Estimates, from a fitted model

For each compound: ML-estimated band gap E_g [eV]; ML-estimated bulk modulus [GPa]; ML-estimated Young's modulus [GPa]; ML-estimated formation enthalpy [eV/atom]; ML-estimated volume per atom [Å³/atom]
W₂FeCsO₈ 2.61, 37.5, 54, -2.14, 18.02
Zn₀.₅₅S₀.₅Ga₀.₅P₀.₄₅ 2.58, 80, 111, -0.77, 20.0
Gd₀.₁₉₆Y₀.₇₈₄Eu₀.₀₁Tb₀.₀₁AlO₃ 6.95, 203, 294, -3.77, 10.53
Cd₀.₁In₀.₈Sb₀.₉Te₀.₂ 0.41, 43.7, 50, -0.18, 32.8
BiTe₀.₈Se₀.₂Br 0.65, 23.6, 27.9, -0.44, 33.1
Hg₂.₈₅Cd₀.₁₅Te₂IBr 2.08, 20.8, 23.9, -0.37, 33.4
ZrTlTe3 0.35, 27.5, 39.3, -0.72, 31.9
I4/mmm Cs0.83Fe1.72S0.3Se1.7 0.82, 24.0, 34.6, -0.78, 26.0
MnZnSi₂N₄ 3.78, 196, 252, -1.03, 10.76
As₃Se₂Cl 1.86, 15.2, 22.1, -0.23, 26.8
W₂BiYSe₉ 0.94, 35.9, 45.1, -0.60, 26.1
Zn₀.₄₉Be₀.₅₁Se 3.74, 76, 99, -0.90, 19.68
Cs₂Si₂Te₂S₃ 2.68, 14.1, 17.9, -0.99, 33.7
Mn2TeS0.4Se0.6 2.17, 43.2, 44.6, -0.68, 24.9
EuTb₂CsS₅ 1.71, 51, 68, -2.19, 26.5
BiLi₃H₈O₇ 4.01, 31.6, 43.5, -1.33, 9.35
I4/mmm CdBiBr₀.₉₂Cl₀.₀₈O₂ 2.78, 49.5, 55, -1.25, 19.45
Zn₃Cs₂S₄ 3.98, 31.2, 45.5, -1.22, 25.8
SrYb2S4 2.39, 69, 84, -2.28, 23.5
CrGeSbO₆ 2.96, 199, 284, -1.95, 10.34
Al₂Zn₃Te₆ 2.44, 37.7, 53, -0.61, 29.5
In₂SiPbSe₆ 1.79, 32.4, 40.9, -0.58, 26.8
Bi₁.₆Sb₀.₄YO₄Cl 2.23, 76, 95, -2.18, 16.43
Li₅Te₂.₉₉S₀.₀₁ 2.48, 26.9, 40.0, -1.11, 23.0
Mg₀.₉Y₀.₁O 7.20, 154, 264, -3.15, 9.93
V₂ZnAs₂O₁₀ 2.10, 91, 127, -1.93, 12.00
Na₀.₀₇K₀.₉₃AsSe₂ 1.87, 16.0, 22.4, -0.66, 29.7
Ni0.3Mg0.7O 4.38, 165, 277, -2.54, 9.26
Hf₀.₂₆Sn₀.₇₄Se₂ 0.99, 35.4, 49.4, -0.67, 25.8
NaAlW₄O₁₀ 1.22, 168, 194, -2.25, 11.35
GdOI 4.51, 38.1, 57, -2.96, 24.6
CuCrSe₁.₈₇S₀.₁₃ 0.69, 69, 79, -0.55, 18.73